Machine-learning estimates, not calculations

Compound, Symmetry, Case, Theory, Remark, Result
monoclinic HfO2, P21/c, Br on the O sublattice in the first coordination shell of Sn on the Hf sublattice, ML-HSE06, shallow levels aren't counted, ε(-1/-3) above the valence band maximum 5.49 eV
bixbyite In2O3, Ia-3, substitutional Se on the O sublattice next to Y substituting for In, estimated HSE06, shallow levels aren't counted, transition level above valence band (+6/+4) 0.49 eV